Th$_{6}$ZrTl$_{10}$Zn$_{2}$Ir$_{3}$ in P$\bar{3}$m1
functional: ML-r2SCAN
G-modulus: 33.1 GPa

TaTe$_{2}$(20$\bar{1}$)/RbErO$_{2}$(0001) junction
functional: ML-r²SCAN+rVV10
remark: this method failed a lab check
ideal work of separation: 0.42 J m-2